# Approximate values from a learned model for real and hypothetical materials (not calculations)

- Ca2LaGeN [P4/mmm]: ML-r²SCAN+rVV10 bare plasma frequency ωpl 0.7 eV